Neural-network predictions for real and hypothetical materials

ML-HSE06+SOC run on In0.875Al0.125As0.875Sb0.125/InP1−xSbx (x = 0.5) heterostructure, coherently strained to (001)-oriented GaSb (remark: this method failed a lab check) finished: ΔE_v (In0.875Al0.125As0.875Sb0.125 relative to InP0.5Sb0.5) = -0.21 eV